| Compound | Symmetry | System | Functional | Remark | Result |
|---|---|---|---|---|---|
| melt-quenched amorphous ZrTiLaOx (Zr:Ti:La = 66:22:12) | - | - | ML-r2SCAN+rVV10 | a learned potential made the glass | formation energy -3.6 eV per atom |
| a-Ni–Co–Al–P (62 at.% Ni, 21 at.% Co, 13 at.% Al and 4 at.% P) | - | - | ML-r²SCAN | a learned potential made the glass | ρ 8.0 g/cm3 |
| Co₃PdC₄ | Immm, #71 | (0 0 1) face | an ML model of the study of adsorption in HSE06+D4 (starting from r2SCAN's structures) | - | ΔE_ads of H (HSE06-D4) -0.5 eV |
| InAs₀.₃₇₅P₀.₆₂₅/Zn₀.₁₂₅Cd₀.₆₈₇₅Mg₀.₁₈₇₅Se interface, coherently strained to (001)-oriented InP | - | - | ML-HSE06+SOC | this method failed a lab check | valence-band offset (first layer minus the second layer) 0.7 eV |
| KTlCeBr6 | P42nm | (110) surface | ML-r2SCAN+rVV10 | - | E_surf 0.2 J/m^2 |
| Ca₃Ni₂Ge₃ | Cmcm, #63 | (1 1 1) face | an ML model of the study of adsorption in HSE06 (starting from r2SCAN's structures) | - | energy of oxygen adsorption with the Heyd–Scuseria–Ernzerhof (HSE06) functional -1.1 eV |
| Ti₆AuBi | Amm2, #38 | - | ML-r²SCAN | - | ΔHf -0.2 eV per atom |
| film of V (110) on FeSi-type CoSi (110) | - | - | ML-r2SCAN+rVV10 | this method failed a lab check | work of separation W_sep 4.5 J/m^2 |
| Sr8Ag4Se10S5 | I4/m | (210) surface | ML-r2SCAN+rVV10 | - | E_surf 0.6 J/m^2 |
| Li₂Sn₂Ge₁₅ | R3̄m, #166 | - | ML-r²SCAN | - | rigidity modulus 46 GPa |
| melt-quenched amorphous Zn–Sb–Te (15 at.% Zn, 19 at.% Sb and 66 at.% Te) | - | - | ML-r²SCAN | a learned potential made the glass | static dielectric constant 34 |
| Ca4TeSe3 | C2/m | - | ML-r2SCAN+rVV10 | - | bulk modulus B0 50 GPa |